Machine-learning estimates, not calculations

| Compound | Symmetry | System | Method | Result |
|---|---|---|---|---|
| 4H-SiC | P63mc | nearest-neighbor pair of substitutional Pd on the C sublattice and a Ga atom occupying a Si site | ML-estimated HSE06 | pair binding energy at total charge -2 -0.28 eV |
| HfO2 | Pca21 | iron migration by the interstitial mechanism, polar orthorhombic, charge +1 | ML-r2SCAN | rate-limiting migration barrier 2.26 eV |
| Si | - | S on a lattice site adjacent to an interstitial vanadium atom | ML-predicted hybrid DFT (HSE06) | binding energy (positive if they attract) (S_Si(0) + vanadium_i(+1) → S_Si–vanadium_i(+1)) 1.6 eV |
| wurtzite GaN | - | N monovacancy paired with La occupying one Ga site at nearest-neighbour distance | ML-estimated HSE06 | binding energy (positive if they attract) (Fermi level at mid-gap) 0.99 eV |